Surrogate-model predictions

## LuMg (110) on a monoclinic Al$_2$O$_3$ (100) substrate
estimated r2SCAN+rVV10 results
remark: this method failed a lab check: work of separation
work of separation: 0.83 J/m²

## NbRu (101) on an Ag$_2$F (10-10) substrate
estimated r2SCAN+rVV10 results
work of separation: 2.88 J/m²

## interface between Ir (111) and NbC (110) (rock salt type)
estimated r2SCAN+rVV10 results
remark: this method has passed no lab check, and failed one on pairs that react
work of separation: 4.89 J/m²

## YH$_2$ (110) on a BaAg$_5$ (11-21) substrate
estimated r2SCAN+rVV10 results
work of separation: 1.53 J/m²

## interface between TiN (001) and TiSi$_2$ (001) (C54 structure)
estimated r2SCAN+rVV10 results
remark: this method has passed no lab check, and failed one on pairs that react
work of separation: 1.94 J/m²

## interface between V (110) and LaB$_6$ (111) (calcium hexaboride type)
estimated r2SCAN+rVV10 results
remark: this method has passed no lab check, and failed one on pairs that react
work of separation: 3.64 J/m²

## Nb$_3$Se$_4$ (11-20) on a Rh (111) substrate
estimated r2SCAN+rVV10 results
work of separation: 1.97 J/m²

## Co$_2$AlSi$_2$ (01-11) on a CdCl$_2$ (0001) substrate
estimated r2SCAN+rVV10 results
remark: this method failed a lab check: work of separation
work of separation: 0.26 J/m²

## I-42m Cu2CdSnTe4(001) on Fm-3m CsF(100)
estimated r2SCAN+rVV10 results
work of separation: 0.33 J/m²

## interface between AgMg (110) and AlF$_3$ (10−10) (rhombohedral trifluoride type)
estimated r2SCAN+rVV10 results
remark: this method failed a lab check: a work of adhesion's change between two substrates
work of separation: 1 J/m²

## R-3m YOF(0001) on R-3m NaErS2(0001)
estimated r2SCAN+rVV10 results
work of separation: 0.36 J/m²

## P-6m2 WC(10-10) on Pmmn TaNi3(010)
estimated r2SCAN+rVV10 results
work of separation: 4.84 J/m²

## Ni$_3$C (01-12) on a Ti$_3$O (10-10) substrate
estimated r2SCAN+rVV10 results
work of separation: 5 J/m²

## Ta (110) on a Zr$_3$O (0001) substrate
estimated r2SCAN+rVV10 results
work of separation: 4.6 J/m²

## LaPd$_3$ (110) on a LiBr (100) substrate
estimated r2SCAN+rVV10 results
remark: this method failed a lab check: work of separation
work of separation: 0.65 J/m²

## interface between Ag (111) and ZnF$_2$ (110) (rutile type)
estimated r2SCAN+rVV10 results
remark: this method failed a lab check: a work of adhesion's change between two substrates
work of separation: 0.59 J/m²